{"formula": "Ba4TiSn3O12", "sg": "P4/mmm", "xc": "ML-HSE", "predicted bandgap [eV]": 3.53}
{"formula": "LaCu3O6 (lanthanum copper oxide)", "sg": "Immm", "xc": "ML-HSE", "predicted bandgap [eV]": 2.00}
{"formula": "Ba4 Cl2 O20 Rb2 Sr2 Ti7", "sg": "Fmm2", "xc": "ML-HSE", "predicted bandgap [eV]": 3.58}
{"formula": "B7 Be3 N7 Se3", "sg": "P-4", "xc": "ML-G0W0 with spin-orbit coupling", "predicted bandgap [eV]": 4.05}
{"formula": "SrCu3Ti4O12", "sg": "Im-3", "xc": "ML-PBE0", "predicted bandgap [eV]": 3.93}
{"formula": "Li2ZrGe2S5", "sg": "C2/m", "xc": "ML-HSE", "predicted bandgap [eV]": 0.88}
{"formula": "Cl8 Cr1 Cs2 Na1 Se8 W2", "sg": "P4bm", "xc": "ML-HSE", "predicted bandgap [eV]": 2.07}
{"formula": "Br1 Cl4 Na1 U1", "sg": "C2/m", "xc": "ML-HSE", "predicted bandgap [eV]": 3.21}
{"formula": "ScCrCl6 (scandium chromium chloride)", "sg": "P-31c", "xc": "ML-HSE", "predicted bandgap [eV]": 4.01}
{"formula": "F4 Nb1 O2 Rb1 Zn1", "sg": "P-1", "xc": "ML-HSE", "predicted bandgap [eV]": 5.66}
{"formula": "Ag2 Ge1 Te3", "sg": "C2/m", "xc": "ML-HSE", "predicted bandgap [eV]": 0.00}
{"formula": "praseodymium gallate (PrGaO3)", "sg": "P6122", "xc": "ML-HSE", "remark": "4f levels left out", "predicted bandgap [eV]": 4.93}
{"formula": "Cs2TcBr6 (cesium technetium bromide)", "sg": "Fm-3m", "xc": "ML-HSE", "predicted bandgap [eV]": 2.70}
{"formula": "La3 O18 Si6 W1", "sg": "P3", "xc": "ML-HSE", "predicted bandgap [eV]": 2.68}
{"formula": "HfTi2C3 (hafnium titanium carbide)", "sg": "C2/m", "xc": "ML-HSE", "predicted bandgap [eV]": 0.00}
{"formula": "Sr12AuV7O32", "sg": "P1", "xc": "ML-HSE", "predicted bandgap [eV]": 3.20}